Estimates, from a fitted model

Columns: ML-estimated polycrystalline bulk modulus [GPa]; ML-estimated linear thermal expansion coefficient [10⁻⁶ K⁻¹]; ML-estimated shear modulus G [gigapascals]; ML-estimated elastic modulus E [GPa]
BaCaAsBr = 31 21.2 19.7 48
Rb<sub>2</sub>Au<sub>3</sub>I<sub>9</sub>Cl<sub>2</sub> = 12 38.7 5.6 15
Al<sub>0.05</sub>Y<sub>0.95</sub>H<sub>1.92</sub> = 78 14.2 52 130
GdMn4Au = 100 17.0 51 130
Au<sub>0.2</sub>Pd<sub>0.8</sub>Si<sub>2</sub> = 140 10.7 47.3 130
NiMnV = 140 12.0 71 190
Nb<sub>3</sub>Al<sub>8</sub> = 130 10.0 109 250
Re<sub>3</sub>C = 390 6.0 209 513
Mn<sub>15</sub>Sn<sub>4</sub> = 72 19.1 44.4 120
Ga<sub>3</sub>Ir<sub>0.7</sub>Pt<sub>0.3</sub> = 130 12.4 53 140
In<sub>0.1</sub>Ga<sub>0.9</sub>P = 80 5.1 51 130
MgNi [No. 221] = 90 16.8 40.2 100
Gd<sub>0.9</sub>Y<sub>0.1</sub>AlO<sub>3</sub> = 200 8.3 121 290
BaCoN<sub>0.1</sub>S<sub>0.9</sub>O = 66 13.2 32.4 80
KZnBiF6 = 47 18.4 22.5 57
Cd<sub>2.99</sub>Y<sub>0.01</sub>Sb<sub>2</sub> = 45 18.8 12.7 34
Nb<sub>6</sub>AuGeO<sub>4</sub> = 210 8.3 89 230
Dy3Hg2I13 = 14 22.2 7.0 18
NbH<sub>21</sub>C<sub>26</sub> = 9 30.6 6.1 15
GdPd2.75Rh0.25B0.35 = 150 12.0 50 140
NbTi<sub>2</sub> = 120 8.4 25.1 66
K<sub>3</sub>Au<sub>2</sub>Br<sub>9</sub> = 13 39.6 5.6 15
LiSc<sub>0.99</sub>Cr<sub>0.01</sub>SiS<sub>4</sub> = 51 12.4 24.6 63
K0.94Ag0.06F = 31 31.7 15.0 38
Sr3Sb2 = 35 17.9 19.1 47
BiMgSbO6 = 160 5.7 80 200
potassium zinc manganese chloride KZn₀.₇₅Mn₀.₂₅Cl₃ = 20 26.0 9.4 24
LaF<sub>2</sub> = 80 15.6 32.9 90
K(MnSb<sub>3</sub>)<sub>4</sub> = 43 17.3 23.6 59
Ho<sub>2</sub>Ti<sub>1.8</sub>V<sub>0.2</sub>O<sub>7</sub> = 200 9.2 93 240
Sc<sub>0.2</sub>Zr<sub>0.8</sub>F<sub>3.5</sub> = 65 8.5 39.1 100
Na0.52Ca0.46Mg0.48Ti0.54Si2O6 = 110 6.9 58 150